Values estimated by a neural network (not first-principles results)

At the ML-r2SCAN, quasi-harmonic to first order level, Ca₂Ta₂B₇ [Fd3̄m] shows an αV/3 at 300 K (r2SCAN) of 6.7 ppm/°C.

At the ML-r2SCAN, quasi-harmonic to first order level, Zr₂Ni₇ [R3̄m] shows an αV/3 at 300 K (r2SCAN) of 9.7 ppm/°C.

At the ML-r2SCAN+U level, Mg₃Ni₃MnO₈ [C2/m] shows a mean linear CTE at 300 K of 9.1 ppm/°C.

According to ML-DFT (r2SCAN), RuMg [Pm3̄m] has a mean linear CTE at 300 K of 11.5 ppm/°C.

According to ML-DFT (r2SCAN), ZrMo₂Al₄ [I4/mmm] has a mean linear CTE at 300 K of 7.7 ppm/°C.

At the ML-DFT (r2SCAN) level, Na₃TiMnAs₃ [I4̄2d] shows a mean linear CTE at 300 K of 18.3 ppm/°C.

According to ML-r2SCAN, quasi-harmonic to first order, Ca₃Mg₉Ti₂O₁₆ [P1̄] has an αV/3 at 300 K (r2SCAN) of 11.3 ppm/°C.

According to ML-DFT (r2SCAN), MgBe7Si8As12N4 [C2] has a mean linear CTE at 300 K of 5.2 ppm/°C.

At the ML-DFT (r2SCAN) level, Ti3Zn2Si4 [Cmcm] shows a mean linear CTE at 300 K of 11.2 ppm/°C.

At the ML-DFT (r2SCAN) level, Mn₃Rh₂₀B₆ [Fm3̄m] shows a mean linear CTE at 300 K of 9.5 ppm/°C.

According to ML-r2SCAN, quasi-harmonic to first order, Ag₂BeGeSe₄ [I4̄] has an αV/3 at 300 K (r2SCAN) of 8.0 ppm/°C.

At the ML-DFT (r2SCAN) level, HfOs₂ [Fd3̄m] shows a mean linear CTE at 300 K of 5.8 ppm/°C.

At the ML-DFT (r2SCAN) level, Sc₃Ge₂ [P6̄2m] shows a mean linear CTE at 300 K of 11.3 ppm/°C.

According to ML-r2SCAN, quasi-harmonic to first order, Nd₃AsS₃ [R3c] has an αV/3 at 300 K (r2SCAN) of 13.9 ppm/°C.

At the ML-r2SCAN, quasi-harmonic to first order level, Lu₂HfO₅ [P1] shows an αV/3 at 300 K (r2SCAN) of 5.1 ppm/°C.

At the ML-DFT (r2SCAN) level, ordered Mg₀.₅Hg₀.₅GeP₂ [I4̄] shows a mean linear CTE at 300 K of 5.8 ppm/°C.

According to ML-r2SCAN, quasi-harmonic to first order, Sc₇HfO₄N₄ [P4/mmm] has an αV/3 at 300 K (r2SCAN) of 7.9 ppm/°C.

At the ML-r2SCAN+rVV10, quasi-harmonic to first order level, Ca₆Mg₄Ag₅As₅Se₅ [P1] shows an αV/3 at 300 K (r2SCAN) of 14.7 ppm/°C.

According to ML-r2SCAN+rVV10, NbSiTe [P4/nmm] has a mean linear CTE at 300 K of 10.9 ppm/°C.

At the ML-DFT (r2SCAN) level, Rh₂InO₆ [P4₂/mnm] shows a mean linear CTE at 300 K of 4.8 ppm/°C.

According to ML-r2SCAN, quasi-harmonic to first order, Mg₆TiS₂O₁₂ [C2/m] has an αV/3 at 300 K (r2SCAN) of 9.0 ppm/°C.

According to ML-DFT (r2SCAN), HfNiB [Pnma] has a mean linear CTE at 300 K of 7.8 ppm/°C.

According to ML-r2SCAN, quasi-harmonic to first order, Hg₃BeSe₄ [I4̄2m] has an αV/3 at 300 K (r2SCAN) of 6.7 ppm/°C.

At the ML-r2SCAN, quasi-harmonic to first order level, Li₅Hf₃N₈ [R3̄m] shows an αV/3 at 300 K (r2SCAN) of 16.6 ppm/°C.